| formula | symmetry | system | functional | remark | result |
|---|---|---|---|---|---|
| C$_6$H$_{18}$I$_4$N$_2$Pb | P2$_1$/c | - | ML-r2SCAN+rVV10 | - | ΔH$_f$ -0.3 eV/atom |
| K3 O3 S1 V1 | P2$_1$/m | - | ML-DD-r2SCANH with spin-orbit coupling | - | estimated VBM–CBM gap 6.0 eV |
| interface of Ba$_{0.5}$Ca$_{0.5}$HfO$_3$ with LaScO$_3$ (substrate: KTaO$_3$(001)) | - | - | an ML model of a dielectric-dependent hybrid with spin–orbit coupling | this method failed a lab check | conduction band offset of LaScO$_3$ with respect to Ba$_{0.5}$Ca$_{0.5}$HfO$_3$ 0.8 eV |
| Bi3 In1 Mn4 O14 | R32 | - | ML-r2SCAN+U | without LO-TO splitting | top zone-centre optical mode 701 cm-1 |
| Ca5 O23 Rb2 Ru6 Th1 | P2/m | - | ML-r2SCAN | - | electronic part of the relative permittivity (ε$_{el}$) 7.8 |
| Ag1 F6 Rb1 Ti1 | P312 | at 300 K | ML-r2SCAN | - | lattice contribution to thermal conductivity in the isotopically pure limit 0.7 W/m·K |
| crystalline Ta3ZrN4 on amorphous SiO2 | - | - | ML-r2SCAN | a learned potential made the glass; this method failed a lab check | gate electrode EWF 4.6 eV |
| C$_7$H$_7$Cl$_2$O$_8$Sn | P$\bar{1}$ | - | ML-r2SCAN+rVV10 | - | hole effective mass 7 m_e |
| Ag1 Al1 Mg2 S7 | R3 | - | ML-r2SCAN+rVV10, without spin-orbit coupling, averaged at 300 K, over all directions | - | mean hole effective mass m$_h$* 1.5 m_e |
| MgZnSe2 | R3m | neutral Zn vacancy, Zn-rich | ML-r2SCAN+rVV10 | - | E$_f$ 4.2 eV |
| As2 Mg1 | I4$_1$22 | Ni incorporated on the As sublattice | ML-HSE06 | further charges may be stable | donor level (+/0) above E$_v$ 0.3 eV |
| cubic CaS(100)/cubic ZrN(100) | - | - | ML-r2SCAN+rVV10 | this method failed a lab check | interfacial work of separation 0.8 J m⁻² |
| N3 V1 Zn2 | C2/c | (001) surface, from the bulk band edges | ML-r2SCAN | - | E$_{vac}$ − E$_{VBM}$ 5.1 eV |
| Mg3ZnAl4O10 | Pca21 | (010) surface | ML-r2SCAN | - | E$_{vac}$ − E$_{VBM}$ 6.4 eV |
| Al1 In3 Sb4 | P$\bar{4}$3m | neutral Sb vacancy defect, Sb-rich | ML-r2SCAN+rVV10 | - | E$_f$ 3.0 eV |
| interface between Zn and GaSb(110) | - | - | ML-r2SCAN | - | specific interface energy γ$_i$ 0.6 J m⁻² |
| Ba1 Mg3 Mn1 O13 Pa3 | P6$_3$mc | - | ML-HSE06 | without LO-TO splitting | top zone-centre optical mode 782 cm-1 |
| amorphous Mg79Hf11Ge10 oxide | - | - | ML-r2SCAN | a learned potential made the glass | static relative permittivity ε$_r$ 12 |
| Be1 N3 Re1 | C2/m | - | ML-r2SCAN | - | Tr(κ$_L$)/3 of the isotopically pure material at room temperature (BTE, r2SCAN functional) 19 W/m·K |
| R3m MoS2(0001) on R-3m Bi2Te2Se(0001) | - | - | ML-r2SCAN+rVV10 with HSE06 band edges | - | valence band offset of MoS$_2$ with respect to Bi$_2$Te$_2$Se -0.3 eV |
| Cl4 Cs1 Ni1 Tl1 | P2$_1$/m | - | ML-r2SCAN+U+rVV10 | - | hole effective mass 4 m_e |
| Ca3 Cu4 Si2 | Cmmm | Cu hopping between interstitial positions, path: the easiest | ML-r2SCAN on a learned potential's paths | - | migration energy 0.3 eV |
| hexagonal CdSe(10$\bar{1}$0) deposited on cubic AlAs(110) | - | - | ML-r2SCAN+rVV10 with HSE06 band edges | - | valence band offset of CdSe with respect to AlAs -0.4 eV |
| non-crystalline Ge$_{0.45}$Te$_{0.34}$Ga$_{0.21}$ | - | - | ML-r2SCAN+rVV10 | a learned potential made the glass | material density 5.4 g/cm^3 |